ML estimates for possibly hypothetical materials

Crystal; Method; Ideal work of separation (unrelaxed) [J/m²]
monolayer antimonene on Ti(0001); ML-r²SCAN+rVV10; 2.21